InxAl1−xAs (x = 0.4375)–InxAl1−xAs (x = 0.8125) heterointerface, pseudomorphic on In0.875Al0.125P(001); ML-HSE06 + SOC (remark: this method failed a lab check); hole barrier from In0.4375Al0.5625As into In0.8125Al0.1875As: -0.3 eV